All values below are estimates from a machine-learned model of what the named method would give, not calculations or measurements. Some random noise has been added.

As for interstitial chromium at the plane of contact between Pt3Sn and Si(100) (remark: an idealized interface), the interface segregation energy (referenced to the dopant inside the semiconductor, negative if the best interface site attracts it) with ML-predicted DFT-r2SCAN comes out at -1.5 eV.
With ML-predicted DFT-HSE06, the binding energy (positive if they attract) (between neutral defects) for a vacancy of O next to interstitial S in HfZrO4 (Pc, an ordered alloy) is about 7.8 eV.
The ML-predicted DFT-HSE06 value of the binding energy of the complex (> 0 is attractive) for neutral pair from neutral constituents for Ga on Ti's site next to Zn on Ti's site in anatase TiO2 (I41/amd) is about -0.46 eV.
Estimated relaxed work of separation (impurity left on the energetically preferred surface) for the Sb(0001)/MgTiO3(10-14) interface after the addition of 7.3 atoms of chlorine per square nanometre (remark: not checked against measurements) (ML-predicted DFT-r2SCAN): about 0.2 J/m^2.
The trap binding energy (last interstitial only, all species neutral, positive if trapped) for the complex formed when the S_i defect joins a dopant-vacancy complex of composition Zn2V in elemental silicon, according to ML-predicted DFT-HSE06, is 5.6 eV.
The binding energy E_b (positive = bound) for neutral defects for W_Ge–Nb_Ge in zinc-blende SiGe (an ordered alloy), according to ML-predicted DFT-HSE06, is about 1.3 eV.
We consider the Hf_i defect at the plane of contact between Sn (white tin) and Ge(111) (remark: an idealized interface), for which the ML-predicted DFT-r2SCAN interfacial segregation energy (energy at the preferred interface site, taking the semiconductor interior as zero) is -2.5 eV.
With exchange and correlation described by ML-predicted DFT-HSE06, the E_b for neutral defects (isolated defects minus complex) for a substitutional Sr atom paired with a substitutional Ag atom in α-germanium is 2.2 eV.
System: one sulfur atom in an interstitial position in the interfacial region of ZrSi2/Ge(111) (remark: an idealized interface); functional: ML-predicted DFT-r2SCAN; interfacial segregation energy: -2.4 eV.
Here the interfacial dopant segregation energy for one iron atom in an interstitial position where amorphous Tm0.9Zn0.1O1.45 meets Ge(100) (remark: an idealized interface; a learned potential made the glass) is given by ML-predicted DFT-r2SCAN as -4.05 eV.
The ML-predicted DFT-HSE06 functional places the E$_{bind}$ for neutral pair from neutral constituents (> 0 is attractive) for a Te–Mg defect pair (TeO–MgSi) in quartz (SiO$_2$) (P3$_2$21) at about 4.02 eV.
With exchange and correlation described by ML-predicted DFT-r2SCAN, the segregation energy per atom (most stable interface position minus a position inside the semiconductor) for an interface between Ir (fcc) and SiGe(110) containing arsenic occupying one Si site (remark: an idealized interface) is -1.2 eV.
Q: What is the ML-predicted DFT-HSE06 Eb (energy released on pairing) for neutral pair from neutral constituents for a complex of chromium incorporated on the boron sublattice and the zirconium interstitial in c-boron nitride? A: 2.9 eV.
The ML-predicted DFT-HSE06 functional places the binding energy (positive if they attract) (between neutral defects) for a defect pair of interstitial carbon and germanium-site scandium (C(i)–Sc(Ge)) in zinc-blende Si0.5Ge0.5 (F-43m, an ordered alloy) at 2.8 eV.
Within ML-predicted DFT-HSE06, the binding energy (neutral pair from neutral constituents, positive if bound) for the C_La–S_i complex in rhombohedral LaAlO3 (R-3c) comes to about 7.0 eV.
Turning to a complex of one vacancy and three Si and one In on adjoining lattice sites in diamond-cubic Ge (#227), the ML-predicted DFT-HSE06 total complex binding energy (summed formation energies of the neutral constituents minus that of the neutral cluster) amounts to 0.93 eV.
For the nickel-ruthenium pair (Ni_i–Ru_Ge) in Ge, ML-predicted DFT-HSE06 gives the binding energy (neutral defects, isolated defects minus complex) as 1.2 eV.
Estimated dopant segregation energy (best interface site relative to the semiconductor interior, negative if the interface is preferred) for a single zinc atom replacing Si at the junction of Rh2Sn and Si(111) (remark: an idealized interface) (ML-predicted DFT-r2SCAN): -1.8 eV.
